Approximate values from a learned model for possibly hypothetical materials:

ML-r²SCAN+rVV10 run on two-layer Co(OH)2 (remark: this method failed a lab check) finished: ideal work of separation = 0.621 J m-2
ML-r²SCAN with hybrid band edges run on a-Nb2Si2O9/InGaSb2 gate stack (remark: a learned potential made the glass; this method failed a lab check) finished: conduction-edge offset (Nb2Si2O9 relative to InGaSb2) = 1.96 eV
ML-r²SCAN+rVV10 run on hexagonal NbSe2(0001) on top of tetragonal AgYTe2(100), fit 2 (remark: this method failed a lab check) finished: work of separation W_sep = 0.20 J m-2
ML-r2SCAN run on BaLa7MnGe4 (No. 12) finished: incompressibility = 39.6 GPa